Formula & Space group & System & Functional & Remark & Result \\
\hline
LiCeOTe & P4/nmm, tetragonal & - & ML-r²SCAN & - & bulk over shear modulus 1.72 \\
MgCN₂ & R3̄m, rhombohedral & Zn-for-Mg substitution, at the chemical potential limit most favorable to the defect & ML-r2SCAN with HSE06 band edges & further charges may be stable & formation energy with Fermi level at valence band top (charge +2) 2.00 eV \\
KZrS₂F & P2₁/m, monoclinic & - & ML-r²SCAN & - & r2SCAN gap without the coupling 1.93 eV \\
Na₂CdBiCl₈ & P2/m, monoclinic & - & ML-r2SCAN+U+rVV10 shifted to the HSE06 gap & - & refractive index at 589 nm 1.97 \\
BaLaMgSbO₆ & Fmm2, orthorhombic & - & ML-HSE06 & - & predicted band gap with spin-orbit coupling 5.07 eV \\
GdSc₂InTe₃I₄ & C2/c, monoclinic & - & ML-r2SCAN+rVV10 & - & distance to the next valence band 0.712 eV \\
Ce2Ti2O5P2 & R3 & - & ML-r²SCAN & - & density 5.32 g/cm³ \\
ZrAu₃As₂P₂ & P3m1, trigonal & - & ML-r²SCAN & - & volume 19.7 Å³/atom \\
AsP₅ & Cm, monoclinic & - & ML-r2SCAN+rVV10 shifted to the HSE06 gap & - & birefringence at 589 nm 0.77 \\
CrO₃ & P2₁2₁2₁, orthorhombic & - & ML-r²SCAN & - & largest clamped film e31f 0.185 C/m² \\
K₂AuCrS₄ & Fddd, orthorhombic & - & ML-r2SCAN+rVV10 & - & electron mass (along c) 7.0 m_e \\
V₁₂Fe₈SnPt₃ & P1̄, triclinic & - & ML-r²SCAN & - & size of the spin polarisation at Fermi level 9.2 % \\